U6Sn5 (C2/m) was studied in ML-r²SCAN+rVV10, where its estimated band gap Eg equals 0.00 eV.
Within ML-r²SCAN+rVV10, H8O6P12Zn (P-1, #2) is found to have an estimated band gap Eg of 2.68 eV.
Within ML-r²SCAN+U, Ba3Nb2O9Ti (P-3m1, #164) is found to have an estimated band gap Eg of 0.00 eV.
Within ML-r²SCAN, InLa2Rh2 (P-31m, #162) is found to have an estimated band gap Eg of 0.00 eV.